Estimates, from a fitted model

# ML-estimated Debye characteristic temperature [K]; ML-estimated heat of formation [eV atom⁻¹]
Ca3Ir2 220 -0.31
SrAgN 270 -0.40
KFe2Sb2 190 -0.21
RbCdBi 130 -0.35
YPt2Pb 200 -0.84
BaCuGe 210 -0.45
Gd2P 250 -1.21
PdPS3 190 -0.37
AlBCr 780 -0.36
Tl6MnSn4 120 0.00
TbIr6Ge4 290 -0.52
MnCl 230 -1.04
La3Zn4 210 -0.34
La3Ni1.89Mg0.01Sn6.99 250 -0.69
La4P21Pd10 340 -0.73
Pr2Mn5Pb 240 -0.25